* Se0.73Ge0.21Si0.06 glass: ML-HSE (remark: a learned potential made the glass) estimated E_gap (excl. tail states) 2.43 eV